Estimates from a network trained on simulations for possibly hypothetical materials.

NbPd3/ZnO(000-1) by ML-r2SCAN → interfacial energy γ 0.61 J m-2